# Properties predicted by machine learning for possibly hypothetical materials (not first-principles results)

RbCaSnF5(001) surface (P-1, #2); ML-r²SCAN; ionization energy 5.69 eV